# Approximate values from a learned model for materials that may not exist

Zn4Cu4Te2Se5S [P1] was studied in ML-r2SCAN, where its refractive index n equals 3.5. Pd2VO2(BO3) [Pbam] was studied in ML-HSE06, where its refractive index n equals 2.4. Within ML-HSE06, monoclinic MnPdF₄ [#15] is found to have a refractive index n of 1.7. trigonal SrZnO₂ (strontium zinc oxide) [#152] was studied in ML-r2SCAN, where its refractive index n equals 1.9. tetragonal SrAl₂Te₄ [#125] was studied in ML-HSE06, where its refractive index n equals 2.6. Within ML-HSE06, orthorhombic CuZr₂O₅ [#63] is found to have a refractive index n of 2.0. Within ML-r²SCAN and HSE06, cubic CuCl₃ [#216] is found to have a refractive index n of 2.4. Within ML-HSE06, MnIr2S4 [Fd-3m] is found to have a refractive index n of 3.1. monoclinic Cs₂Ca₂US₆ [#7] was studied in ML-r²SCAN+rVV10 and HSE06, where its refractive index n equals 2.1. CaMnGe2O6 [C2/c] was studied in ML-HSE06, on the structure from r²SCAN+U, of the electrons alone, at long wavelengths, where its refractive index n equals 1.8. Within ML-HSE06, on the structure from r²SCAN+U, of the electrons alone, at long wavelengths, monoclinic NiMnCl₂O₇ [#5] is found to have a refractive index n of 1.7. Sr3Ru2O7 [Cmc21] was studied in ML-r2SCAN, where its refractive index n equals 3.0. Ga2Fe3SnF14 [P4/mmm] was studied in ML-r²SCAN+U and HSE06, where its refractive index n equals 1.54. Within ML-HSE06, orthorhombic ordered Hg₀.₅Zn₀.₅S [#26] is found to have a refractive index n of 2.5. Within ML-r2SCAN, rhombohedral SrNi₆O(PO₄)₄ [#166] is found to have a refractive index n of 1.9. double perovskite Ca₂InTaO₆ was studied in ML-HSE06, where its refractive index n equals 2.0.